Estimates for ideal, clean interfaces

| Compound | Theory | Remark | Result |
|---|---|---|---|
| P-3m1 AgScSe2 (0001)/P-3m1 Nd2O2S (0001) interface | ML-predicted r²SCAN+rVV10 | - | work of separation (WoS) 1.04 J/m² |
| Fm-3m Co2MnAl (100)/Pnma YCuS2 (100) interface | ML-predicted r²SCAN+rVV10 | this method failed a lab check: work of separation | work of separation (WoS) 1.63 J/m² |
| La (001) bonded to WSi2 (001) | ML-predicted r²SCAN+rVV10 | this method has passed no lab check, and failed one on pairs that react | interfacial cleavage energy 3.28 J/m² |
| I4/mmm HfH2(112) on R-3 MgPdF6(01-12) | ML-predicted r²SCAN+rVV10 | this method failed a lab check: work of separation | work of separation (WoS) 5.2 J/m² |
| Cmcm ZrSi2 (021)/R-3m RbHoS2 (10-14) interface | ML-predicted r²SCAN+rVV10 | this method failed a lab check: work of separation | work of separation (WoS) 0.65 J/m² |
| P42/mnm IrO2 (101)/P63/m Nb3Se4 (11-20) interface | ML-predicted r²SCAN+rVV10 | - | work of separation (WoS) 1.49 J/m² |
| P42/mnm CoGa3 (100)/P42/ncm AuI (001) interface | ML-predicted r²SCAN+rVV10 | this method failed a lab check: work of separation | work of separation (WoS) 0.57 J/m² |
| R-3c LaAlO3(10-14) on Pm-3m TlCl(110) | ML-predicted r²SCAN+rVV10 | - | work of separation (WoS) 0.77 J/m² |